In place of calculations or measurements, all entries below give a machine-learned model's estimate of what the named method would yield. Some random noise has been added.

When substitutional gold on the silicon site paired with substitutional oxygen on the silicon site (Au_Si–O_Si) in zinc-blende SiGe (alloy with ordered site occupancy) is treated with estimated hybrid DFT (HSE06), the binding energy (positive if they attract) (between neutral defects) is 1.3 eV.
The estimated r2SCAN+rVV10 value of the impurity-modified work of separation for W(110)/WC-terminated W2C(110) with 2.5 atoms/nm² of N between film and substrate (remark: this method has passed no lab check, and failed one on pairs that react) is about 4.4 J/m².
We report the estimated hybrid DFT (HSE06) total binding energy (energy released on assembling the neutral cluster from isolated neutral defects) for the vacancy-centred Sn3BiV cluster in elemental silicon-I as about 4.0 eV.
When Br on O's site next to interstitial B in hexagonal La2O3 (P-3m1) is treated with estimated hybrid DFT (HSE06), the complex binding energy (neutral pair from neutral constituents, positive means attraction) is -0.4 eV.
